Estimates for ideal, clean interfaces

* Pm-3m Cu3Au(111) on F-43m InSb(111)A: ML-predicted r2SCAN+rVV10 (remark: this method failed a lab check: work of separation) ideal work of separation (W_sep) 1.43 J/m2
* R-3c LaCuO3(01-12) on P4/nmm ZrS(001): ML-predicted r2SCAN+rVV10 ideal work of separation (W_sep) 4.64 J/m2
* orthorhombic RuSb2(110)/perovskite GdScO3(100) stack: ML-predicted r2SCAN+rVV10 ideal work of separation (W_sep) 0.69 J/m2
* tetragonal NbPd3(001)/cubic LaRu2(110) stack: ML-predicted r2SCAN+rVV10 ideal work of separation (W_sep) 4.41 J/m2
* P-3m1 SiTe2(01-11) on C2/c BiO2(100): ML-predicted r2SCAN+rVV10 (remark: this method failed a lab check: work of separation) ideal work of separation (W_sep) 0.21 J/m2
* cubic Li2S(111)/trigonal MgAl2C2(0001) stack: ML-predicted r2SCAN+rVV10 ideal work of separation (W_sep) 0.42 J/m2
* orthorhombic Ta5B6(010)/tetragonal Zr2Si(001) stack: ML-predicted r2SCAN+rVV10 ideal work of separation (W_sep) 4.71 J/m2
* cubic HfN(100)/monoclinic GdNbO4(110) stack: ML-predicted r2SCAN+rVV10 (remark: this method failed a lab check: work of separation) ideal work of separation (W_sep) 1.62 J/m2
* bcc Nb(100)/monoclinic Zn2V2O7(021) stack: ML-predicted r2SCAN+rVV10 (remark: this method failed a lab check: work of separation) ideal work of separation (W_sep) 3.13 J/m2
* rutile IrO2(110)/cubic ZrMo2(110) stack: ML-predicted r2SCAN+rVV10 ideal work of separation (W_sep) 5.16 J/m2
* rocksaline MgMoN2(10-10)/cubic GaAs(110) stack: ML-predicted r2SCAN+rVV10 ideal work of separation (W_sep) 1.1 J/m2
* hexagonal Mn5Ge3(10-10)/TaN(10-10) (P-62m) stack: ML-predicted r2SCAN+rVV10 ideal work of separation (W_sep) 3.05 J/m2
* β′-TaRu(110)/rhombohedral TiNb3O6(10-11) stack: ML-predicted r2SCAN+rVV10 (remark: this method failed a lab check: work of separation) ideal work of separation (W_sep) 2.08 J/m2
* cubic ZrRu(111)/hcp Er(0001) stack: ML-predicted r2SCAN+rVV10 ideal work of separation (W_sep) 3.83 J/m2
* cubic CoSi2(111)/tetragonal Mn2Au(103) stack: ML-predicted r2SCAN+rVV10 ideal work of separation (W_sep) 2.79 J/m2
* cubic YZn(100)/fcc Pb(100) stack: ML-predicted r2SCAN+rVV10 ideal work of separation (W_sep) 2.18 J/m2
* Fm-3m Pd(110) on Pm-3m YPt3(110): ML-predicted r2SCAN+rVV10 ideal work of separation (W_sep) 3.75 J/m2
* cubic SrHg(100)/L21 Co2MnAl(100) stack: ML-predicted r2SCAN+rVV10 ideal work of separation (W_sep) 2.63 J/m2
* Pt(111) on ZrC(001) (rock salt structure): ML-predicted r2SCAN+rVV10 (remark: this method has passed no lab check, and failed one on pairs that react) separation work 3.39 J/m2
* tetragonal MoSi2(101)/trigonal SrMg2Bi2(0001) stack: ML-predicted r2SCAN+rVV10 (remark: this method failed a lab check: work of separation) ideal work of separation (W_sep) 1.41 J/m2
* monoclinic ZrTe3(001)/orthorhombic BaTiO3(100) stack: ML-predicted r2SCAN+rVV10 (remark: this method failed a lab check: work of separation) ideal work of separation (W_sep) 0.47 J/m2
* cubic LaZn(111)/cubic HoTl(100) stack: ML-predicted r2SCAN+rVV10 ideal work of separation (W_sep) 2.32 J/m2
* bcc Na(110)/cubic Laves phase YNi2(100) stack: ML-predicted r2SCAN+rVV10 ideal work of separation (W_sep) 1.2 J/m2
* cubic Rb2PbCl6(110)/cubic SrF2(110) stack: ML-predicted r2SCAN+rVV10 ideal work of separation (W_sep) 0.19 J/m2
* cubic LaP(100)/tetragonal CaHI(001) stack: ML-predicted r2SCAN+rVV10 ideal work of separation (W_sep) 0.25 J/m2
* orthorhombic Cs2P3(111)/tetragonal MgF2(110) stack: ML-predicted r2SCAN+rVV10 ideal work of separation (W_sep) 0.44 J/m2
* I4/mcm Zr2Si(101) on P-4m2 CdZnTe2(112) [zincblende (110)]: ML-predicted r2SCAN+rVV10 (remark: this method failed a lab check: work of separation) ideal work of separation (W_sep) 1.76 J/m2
* hexagonal BaAg5(0001)/β-Mo2N(001) stack: ML-predicted r2SCAN+rVV10 ideal work of separation (W_sep) 1.99 J/m2
* WC-type MoP(10-10)/tetragonal PbF4(001) stack: ML-predicted r2SCAN+rVV10 (remark: this method failed a lab check: work of separation) ideal work of separation (W_sep) 1.85 J/m2
* Fd-3m MgAl2O4(110) on Fm-3m RbH(110): ML-predicted r2SCAN+rVV10 ideal work of separation (W_sep) 1.03 J/m2
* trigonal ZrTe2(0001)/cubic ScAl3(111) stack: ML-predicted r2SCAN+rVV10 ideal work of separation (W_sep) 0.79 J/m2
* cubic Cu3Au(110)/tetragonal TiAl3(112) stack: ML-predicted r2SCAN+rVV10 ideal work of separation (W_sep) 2.92 J/m2